Note: every value here is a machine-learned estimate of the named method's result; none was calculated or measured. Some random noise has been added.

With exchange and correlation described by ML-r²SCAN, the work of adhesion (energy per area to part the interface into relaxed surfaces, leaving the impurity where the energy is lower) for the Mo(110)/CrB-type NbB(010) interface with 9.6 atoms/nm² of carbon (remark: not checked against measurements) is 4.63 J m⁻².
The entry for the interface between Ru(0001) and tugarinovite-type MoO2(100) containing a sheet density of 1.1e15 fluorine atoms per cm² (remark: this method has passed no lab check, and failed one on pairs that react) records the ML-r²SCAN+rVV10 work of adhesion (energy per area to part the interface into relaxed surfaces, leaving the impurity where the energy is lower) as 1.2 J m⁻².
Entry for an overlayer of Ru(0001) on BaO-terminated cubic perovskite-type BaSnO3(001) with oxygen at an areal density of 11.8 nm^-2 at the buried interface (remark: this method failed a lab check: a work of adhesion's change between two substrates): ML-r²SCAN+rVV10 work of separation after relaxation = 0.21 J m⁻².
We report the ML-r²SCAN relaxed work of separation (impurity left on the energetically preferred surface) for Pb(111) in contact with Zr-terminated 211 MAX-type Zr2SnC(0001) across an interface containing chlorine at a coverage of 1 ML (remark: not checked against measurements) as 0.0 J m⁻².
